Q: What does ML-r2SCAN give for Al6VFeNi24 in P2?
A: The estimated electronic band gap is 0.00 eV.

Q: What does ML-r2SCAN give for Zr5GaBi in I-43m?
A: The estimated electronic band gap is 0.00 eV.

Task: estimate the ML-r²SCAN+rVV10 result for Ca7EuN3 in P4/mbm.
Answer: estimated electronic band gap 0.00 eV

Q: What does ML-r2SCAN give for MnIr3 in Ima2?
A: The estimated electronic band gap is 0.00 eV.